Predictions of a model fitted to DFT for known or invented materials.

[ML-r2SCAN+rVV10 with HSE06 band edges] LaInO₃(100)/Cs₂SnCl₆(110) interface, lattice match 2: barrier height for holes going from the film to the substrate = 1.79 eV
[ML-HSE06] triclinic C₁₁H₁₈EuI₂N₄Se₃ (P1̄): estimated energy band gap = 1.36 eV